ML-r2SCAN+rVV10 gives glassy S-Sb-Te (23 at.% Sb and 18 at.% Te, balance S) (remark: a learned potential made the glass) a density of 4.07 g/cm3.
ML-r2SCAN+rVV10 gives orthorhombic Y2TeS2 (Immm) an incompressibility of 50.7 GPa.
ML-r2SCAN+rVV10 with HSE06 band edges predicts that a Pt(111) contact to K2SO4(100) (remark: this method failed a lab check) has an n-type SBH of 4.70 eV.
ML-PBEsol predicts that monoclinic Pm47Dy16Zr (Cm) has an electrical resistivity at 300 K of 166 μΩ·cm.
ML-HSE06 gives rhombohedral Ba2CaWO6(10-11) (R-3) (from the bulk band edges) an ionization potential of 4.18 eV.
ML-r²SCAN gives orthorhombic Hf3B4 (Immm) an electrical resistivity at 300 K of 13.8 μΩ·cm.
ML-r²SCAN gives trigonal YTi3Mo16N20 (P3_121) an incompressibility of 324 GPa.
ML-r²SCAN predicts that tetragonal Ni4Ir2In2C (P4/mmm) has an estimated bandgap of 0.00 eV.
ML-r2SCAN+U gives orthorhombic CdHfSb2O8(130) (Cmmm) (from the bulk band edges) an ionization potential of 7.45 eV.
ML-r2SCAN+rVV10 predicts that amorphous Al59Li41 oxide (remark: a learned potential made the glass) has a density of 2.66 g/cm3.
ML-r2SCAN+rVV10 with HSE06 band edges gives 1L-ZrSe3 in contact with Bi(0001) (remark: this method failed a lab check) an n-type SBH of 0.41 eV.
ML-r2SCAN+rVV10 predicts that glassy SiZrON (32.2 at.% Si, 5.2 at.% Zr, 38.2 at.% O and 24.4 at.% N) (remark: a learned potential made the glass) has an E of 131 GPa.
ML-DD-r2SCANH with spin-orbit coupling gives triclinic W3SeO12 (P1) an estimated bandgap of 3.51 eV.
ML-r²SCAN gives trigonal ReAu5Bi3Cu3As6(20-21) (P-3) a work function Φ of 4.60 eV.
ML-r²SCAN predicts that monoclinic BaSr2Ni2AgC3 (C2/m) has a plasma frequency of 2.58 eV.
ML-r2SCAN+rVV10 gives glassy Si-Ga-Te (22 at.% Ga and 18 at.% Te, balance Si) (remark: a learned potential made the glass) a density of 4.09 g/cm3.
ML-r2SCAN+rVV10 and HSE06 gives monoclinic KFeSe2 (C2/c) a high-frequency dielectric constant ε_∞ of 5.39.
ML-r2SCAN with HSE06 band edges gives a Ca substitutional on Al in orthorhombic Al8SiO14 (Pmc2_1) (at the chemical potential limit most favorable to the defect) (remark: further charges may be stable) an energy of defect formation with the Fermi level at the gap centre of 1.42 eV.
ML-r²SCAN predicts that monoclinic GdVO4 (P2_1/c) (remark: without LO-TO splitting) has a top zone-centre optical mode of 923 1/cm.
ML-HSE06 + SOC gives the In0.625Al0.25Ga0.125As/In0.1875Al0.8125As0.375Sb0.625 heterojunction, pseudomorphic on InP(001) (remark: this method failed a lab check) a valence band offset ΔE_v (positive if lower in In0.1875Al0.8125As0.375Sb0.625) of -0.39 eV.
ML-r2SCAN+D4 gives rhombohedral BiN(0001) (R-3m) a work function Φ of 3.70 eV.
ML-r2SCAN with HSE06's shift gives melt-quenched amorphous Nb8SnAg (remark: a learned potential made the glass; this method failed a lab check) an estimated optical band gap E_g from the Tauc plot of 2.61 eV.
ML-r2SCAN with HSE06 band edges gives a N substitutional on Cd in orthorhombic CdBeS2 (Pna2_1) (at the chemical potential limit most favorable to the defect) (remark: further charges may be stable) an energy of defect formation with the Fermi level at the gap centre of 3.56 eV.
ML-r2SCAN with HSE06 band edges gives a Ta substitutional on Ti in orthorhombic BaTi4O9 (Pmmn) (at the chemical potential limit most favorable to the defect) (remark: further charges may be stable) an energy of defect formation with the Fermi level at the gap centre of -1.31 eV.
ML-r2SCAN+rVV10 gives 1L-ZrS3 in contact with VN(100) an unrelaxed work of separation W_sep of 0.71 J m-2.
ML-r²SCAN gives triclinic Ca4MgSb2S8 (P-1) a m_h of 0.72 m_e.
ML-r²SCAN gives Ti alloyed with Br (T = 800 K) an intergranular segregation free energy of -0.53 eV.
ML-r2SCAN+rVV10 with HSE06 band edges predicts that the Pd(001)/LiGaO2(010) interface has an n-type SBH of 2.13 eV.
ML-r2SCAN+rVV10 predicts that rhombohedral CsK2TlRe4Te10 (R3) (temperature: 300) has a Tr(κ_L)/3 of the isotopically pure material at 300 K (BTE, r2SCAN functional) of 0.240 W/mK.
ML-r²SCAN gives orthorhombic Ni3Sc (Pnma) an incompressibility of 162 GPa.
ML-r²SCAN gives the (11-1) surface of KBaBP2O8 (Cc) a surface energy of 0.55 J m-2.
ML-r2SCAN+rVV10 with HSE06 band edges predicts that a MnIr(110) contact to hexagonal BN(0001) (remark: this method failed a lab check) has an n-type SBH of 2.58 eV.